* Pt5 Sc6 V1 [P2/m]: ML-DFT-r2SCAN volume 17.8 Å³ per atom
* Al1 Ga1 Mg1 Se4 [I$\bar{4}$]: ML-r²SCAN+rVV10 hole mass (along c) 1.69 m_e
* Dy2 Pb1 Te4 [P2/m]: ML-DFT-r2SCAN vibrational free energy (200 K) -27.6 meV/atom
* Ag1 Cu1 Ru1 Te4 [Imma]: ML-DFT-r2SCAN reflectance (550 nm) 44.0 %